AlGaAs (43.75% Al)/ZnSTe (75% Te) heterojunction grown on GaAs(001) by ML-HSE06+SOC (remark: this method failed a lab check) → band offset VBM(first layer) − VBM(second layer) -0.26 eV
In₀.₃₇₅Ga₀.₆₂₅As₀.₈₁₂₅P₀.₁₈₇₅/In₀.₁₈₇₅Al₀.₈₁₂₅As₀.₁₈₇₅P₀.₈₁₂₅ heterojunction grown on GaAs(001) by ML-HSE06+SOC (remark: this method failed a lab check) → band offset VBM(first layer) − VBM(second layer) 0.81 eV
Sn4SeS3 in P-1, Sn migration by the vacancy mechanism, charge: 2, path: the easiest by ML-r2SCAN+rVV10 on a learned potential's paths → activation energy for migration 0.81 eV
amorphous Sr58V27Sc9Si6 oxide by ML-DFT (r2SCAN) (remark: a learned potential made the glass) → per-atom formation energy -3.07 eV per atom